Approximate values from a learned model (not first-principles results):

Crystal; Space group; Method; Static k value
Mg4SiP4; Fm-3m; ML-r2SCAN and r2SCAN+rVV10; 17
C15H9NO2; Fdd2; ML-HSE06 hybrid DFT; 3.9
BaAl2GeS6; P1; ML-r2SCANh; 12
Al11S15N; P1; ML-r2SCAN meta-GGA; 8
Cr2Cs3I9; P63/mmc; ML-r2SCAN+U+rVV10 and HSE06; 7
ScFeF6; P-1; ML-r2SCAN meta-GGA; 8
CoWP2O8; P21/m; ML-r2SCAN+U and HSE06; 7
CrAlP2O8; P21/c; ML-r2SCAN+U, with HSE06's ε∞; 6.5
NbTiZrCsO7; P-1; ML-r2SCAN meta-GGA; 16
UNa6O6; R-3; ML-r2SCAN meta-GGA; 8
Ni5In3Fr4Te3O22; P-1; ML-r2SCAN+U and HSE06; 10
Na2FeC6; P4/mmm; ML-HSE06 hybrid DFT; 9
Mn2HfCa6O12; P-1; ML-PBE0; 22
Rb2AsF6Br; C2/m; ML-r2SCAN meta-GGA; 5.2
SnSrS2; R-3m; ML-r2SCAN and r2SCAN+rVV10; 79
RhMoMgO4; I-42m; ML-PBEsol+U; 11
GaTlNaKF6; P3m1; ML-r2SCAN meta-GGA; 12
Sn11Cu4Te13; P-3m1; ML-r2SCAN meta-GGA; 123
V2La5KO13; C2/m; ML-r2SCAN meta-GGA; 16
MnK2S2; Ibam; ML-r2SCAN+rVV10 and HSE06; 7
MgLi4O3; R-3m; ML-r2SCAN meta-GGA; 10
chromium ferrite; P41; ML-r2SCAN+U and HSE06; 13
Ba2RhTaO6; P1; ML-r2SCAN meta-GGA; 24
AlV2O3; Pmmn; ML-r2SCAN+U+rVV10, with HSE06's ε∞; 11